Approximate values from a learned model for possibly hypothetical materials (not calculations).

Crystal & Symmetry & Functional & Result \\
\hline
Ba$_2$ScAg$_5$S$_6$ & C2/m & ML-r2SCAN meta-GGA & energy offset of the second conduction band from the first 0.38 eV \\
CaCu$_3$Zn$_2$ & P-3m1 & ML-r2SCAN meta-GGA & DOS at the Fermi level (SOC included) 0.364 per eV per atom \\
Sc$_5$Si$_3$S & P6$_3$/mcm & ML-r2SCAN meta-GGA & reflectance (λ = 650 nm) 47.5 % \\
NiMnGe$_2$O$_6$ & R3 & ML-r2SCAN+U and HSE06 & below-bandgap Fresnel reflectance 0.110 \\